Machine-learning estimates, not calculations

According to ML-estimated HSE06, the hafnium-scandium pair (Hf_Si–Sc_Si) in beta-Si3N4 has a binding energy (positive if they attract) (Hf_Si(-1) + Sc_Si(-1) → Hf_Si–Sc_Si(-2)) of -0.35 eV.